Estimated by a model fitted to DFT

Pm-3m Na₃OCl (100) covered by Fm-3m BaS (100) | estimated r2SCAN+rVV10 | interface separation energy: 1.21 J/m^2
Al (111)/corundum-structured In₂O₃ (11−20) interface | estimated r2SCAN+rVV10 (remark: this method failed a lab check: a work of adhesion's change between two substrates) | work of interfacial separation per unit area: 1.91 J/m^2
I-42m Cu₂CdSiTe₄ (110) covered by I4/mmm TiGa₃ (101) | estimated r2SCAN+rVV10 (remark: this method failed a lab check: work of separation) | interface separation energy: 1.32 J/m^2
P-3m1 Mg₃Sb₂ (0001) covered by I4₁md TaP (001) | estimated r2SCAN+rVV10 (remark: this method failed a lab check: work of separation) | interface separation energy: 2.5 J/m^2
Pbam Y4C5(010) on I41/amd HfSiO4(101) | estimated r2SCAN+rVV10 (remark: this method failed a lab check: work of separation) | interface separation energy: 2.02 J/m^2
R-3m Sb₂Te₂Se (0001) covered by I4/mcm Zr₂Si (211) | estimated r2SCAN+rVV10 (remark: this method failed a lab check: work of separation) | interface separation energy: 1.46 J/m^2
I4/mmm Y₂BiO₂ (001) covered by Pm-3m TmTl (110) | estimated r2SCAN+rVV10 | interface separation energy: 1.99 J/m^2
I4₁/amd Sn (110) covered by Im-3m Fe (110) | estimated r2SCAN+rVV10 | interface separation energy: 2.63 J/m^2
I4/mmm Ba₂ZnN₂ (001) covered by P6₃/mmc PtSb (10-10) | estimated r2SCAN+rVV10 (remark: this method failed a lab check: work of separation) | interface separation energy: 1.16 J/m^2
Immm Na₂PtO₂ (010) covered by Cmcm Zr₃AlN (001) | estimated r2SCAN+rVV10 (remark: this method failed a lab check: work of separation) | interface separation energy: 1.74 J/m^2
Fm-3m Rh(110) on Pm-3m LiTl(100) | estimated r2SCAN+rVV10 | interface separation energy: 3 J/m^2
R-3m RbErO₂ (0001) covered by P-3m1 CaZn₂As₂ (0001) | estimated r2SCAN+rVV10 | interface separation energy: 0.27 J/m^2
Fdd2 PdF₄ (100) covered by F-43m AlP (110) | estimated r2SCAN+rVV10 | interface separation energy: 4.08 J/m^2
P6₃/mmc Zr (0001) covered by Pm-3m LuMg (100) | estimated r2SCAN+rVV10 | interface separation energy: 2.77 J/m^2
P6₃/mmc CuScO₂ (11-20) covered by P4/nmm SrHCl (001) | estimated r2SCAN+rVV10 | interface separation energy: 0.45 J/m^2
P-3m1 MgI₂ (0001) covered by Fm-3m Co (110) | estimated r2SCAN+rVV10 (remark: this method failed a lab check: work of separation) | interface separation energy: 0.52 J/m^2